{"formula": "GdY3Lu4Al6Ga2O24", "sg": "P-1", "xc": "ML-DFT (r2SCAN)", "high-frequency dielectric constant ε∞": 3.95}
{"formula": "tetragonal Ga₂AsP (100) [zincblende (110)]/monoclinic AlGa₃N₄ (010) [wurtzite (11-20)] heterointerface", "xc": "ML-r2SCAN+rVV10 with HSE06 band edges", "VBO (Ga₂AsP relative to AlGa₃N₄) [eV]": 1.59}
{"formula": "body-centered cubic Na (110)/P₂Se₃O₁₀ (110) (C2/c), fit 2", "xc": "ML-r2SCAN+rVV10", "remark": "this method failed a lab check", "ideal work of separation (W_sep) [J m-2]": 2.16}
{"formula": "CaSi₂Sb", "sg": "Fm-3m", "xc": "ML-DFT (r2SCAN)", "predicted E_gap [eV]": 0.00}
{"formula": "In₀.₈₁₂₅Ga₀.₁₈₇₅As₀.₆₂₅P₀.₃₇₅–InAlAs (In fraction 0.25) heterointerface on a (001) AlAs₀.₃₁₂₅Sb₀.₆₈₇₅ substrate", "xc": "ML-HSE06 + spin-orbit coupling", "remark": "this method failed a lab check", "CBO (In₀.₂₅Al₀.₇₅As relative to In₀.₈₁₂₅Ga₀.₁₈₇₅As₀.₆₂₅P₀.₃₇₅) [eV]": 0.78}
{"formula": "Al₂Ga₂C₃ (201) surface", "sg": "Cmmm", "case": "from the bulk band edges", "xc": "ML-hybrid DFT (HSE06)", "ionisation energy [eV]": 4.73}
{"formula": "amorphous Al76Ge24 oxide", "xc": "an ML model of a learned potential", "ρ [g/cm^3]": 3.23}
{"formula": "CdZn₂(BO₃)₂", "sg": "P1", "xc": "ML-DFT (r2SCAN)", "optical dielectric constant calculated with r2SCAN": 3.21}
{"formula": "orthorhombic Ca₃VN₃ (100)/monoclinic Ga₂O₃ (100) heterointerface", "xc": "ML-r2SCAN+rVV10 with HSE06 band edges", "VBO (Ca₃VN₃ relative to Ga₂O₃) [eV]": 3.58}
{"formula": "Ca₄MgS₅ (10-110) surface", "sg": "R-3m", "case": "from the bulk band edges", "xc": "ML-r2SCAN+rVV10", "ionisation energy [eV]": 5.11}
{"formula": "ZrSi₂N₄", "sg": "P3₁", "xc": "ML-DFT (r2SCAN)", "formation energy [eV/atom]": -1.39}
{"formula": "BiOCl (001)/TiN (001) interface", "xc": "ML-r2SCAN+rVV10", "remark": "this method failed a lab check", "separation work [J m-2]": 0.47}
{"formula": "monolayer Bi2Se3 on MoSi2(110)", "xc": "ML-r2SCAN+rVV10", "Wad (unrelaxed) [J m-2]": 1.21}
{"formula": "tetragonal MgF₂ (100)/orthorhombic Sb₂Se₃ (100)", "xc": "ML-r2SCAN+rVV10", "remark": "this method failed a lab check", "ideal work of separation (W_sep) [J m-2]": 0.19}
{"formula": "MgAlPO", "sg": "P-3", "xc": "ML-DFT (r2SCAN)", "me* [m_e]": 0.41}
{"formula": "SrAuBi₂", "sg": "Cmcm", "xc": "ML-r2SCAN+rVV10", "formation energy [eV/atom]": -0.53}
{"formula": "La₂Ta₃O₈S₂", "sg": "Pnnm", "case": "H in an interstitial position (Hᵢ)", "xc": "ML-r2SCAN with HSE06 band edges", "remark": "further charges may be stable", "acceptor ionization energy (0/-) [eV]": 1.09}
{"formula": "Sr₂NiH₆", "sg": "Cmce", "xc": "ML-DFT (r2SCAN)", "remark": "without LO-TO splitting", "ω_max(Γ) [cm⁻¹]": 1799}
{"formula": "SrSi₂O₅", "sg": "Pbcn", "xc": "ML-DFT (r2SCAN)", "remark": "without LO-TO splitting", "ω_max(Γ) [cm⁻¹]": 1163}
{"formula": "a-Al–Y–Si–O (25.3 at.% Al, 8.2 at.% Y, 5.4 at.% Si and 61.1 at.% O)", "xc": "ML-DFT (r2SCAN)", "remark": "a learned potential made the glass", "formation energy [eV/atom]": -3.25}
{"formula": "V₃Cr", "sg": "Fm-3m", "xc": "ML-DFT (r2SCAN)", "predicted E_gap [eV]": 0.00}
{"formula": "GaAsSb (Sb fraction 0.5625)–AlAsSb (Sb fraction 0.6875) heterointerface on a (001) InAs substrate", "xc": "ML-HSE06 + spin-orbit coupling", "remark": "this method failed a lab check", "VBO (GaAs₀.₄₃₇₅Sb₀.₅₆₂₅ relative to AlAs₀.₃₁₂₅Sb₀.₆₈₇₅) [eV]": 0.45}
{"formula": "a-TiAgSiSe (atomic ratio Ti:Ag:Si:Se = 35:32:8:25)", "xc": "ML-DFT (r2SCAN)", "remark": "a learned potential made the glass", "low-frequency dielectric constant": 19.4}
{"formula": "a-SnTiAsSe (atomic ratio Sn:Ti:As:Se = 57:11:7:25)", "xc": "ML-r2SCAN+rVV10", "remark": "a learned potential made the glass", "formation energy [eV/atom]": -0.17}